# Properties predicted by machine learning for known or invented materials

| Compound | Space group | Theory | Minimum unscreened plasma frequency [eV] |
|---|---|---|---|
| MgTaTm | #189 | ML-DFT (r2SCAN) | 2.09 |
| Al3Tm | #166 | ML-DFT (r2SCAN) | 3.81 |
| Y2Au3Ho5 | Cmc21 | ML-DFT (r2SCAN) | 1.27 |
| CuPdY4ZnZr4 | #160 | ML-DFT (r2SCAN) | 1.74 |
| ZrRu3Sn2 | P-3m1 | ML-DFT (r2SCAN) | 1.16 |
| Fe2RhSe4 | C2/m | ML-DFT (r2SCAN) | 1.23 |
| Au2Sn2SrY | #164 | ML-DFT (r2SCAN) | 2.73 |
| Au8Ir4Mg9Zn | #62 | ML-DFT (r2SCAN) | 3.72 |
| Fe4InRu5 | #123 | ML-DFT (r2SCAN) | 2.03 |
| Ga2Ni9Te | #123 | ML-DFT (r2SCAN) | 1.68 |
| CoLa3N4 | #12 | ML-DFT (r2SCAN) | 0.57 |
| CrF5In5 | #12 | ML-DFT (r2SCAN) | 0.77 |
| AgCrF | #2 | ML-DFT (r2SCAN) | 1.20 |
| CdRb | #194 | ML-DFT (r2SCAN) | 2.44 |
| La4Pd | #139 | ML-DFT (r2SCAN) | 2.15 |
| HfZr3Sc7In | Imm2 | ML-DFT (r2SCAN) | 1.28 |
| Lu4O2P2SSc2 | #2 | ML-DFT (r2SCAN) | 1.50 |
| Au2Ga6Pa30Si4Y3 | #99 | ML-DFT (r2SCAN) | 1.58 |
| MoS8Ta3 | #28 | ML-r2SCAN+rVV10 | 0.31 |
| Au5Mg4Zr | #123 | ML-DFT (r2SCAN) | 5.63 |
| Ag8Mn3 | #176 | ML-DFT (r2SCAN) | 4.70 |
| AgAl5Zn6 | #12 | ML-DFT (r2SCAN) | 7.76 |
| Ir2Mo3NiPt3 | #147 | ML-DFT (r2SCAN) | 2.93 |
| FeNb2Se6 | #12 | ML-r2SCAN+rVV10 | 0.45 |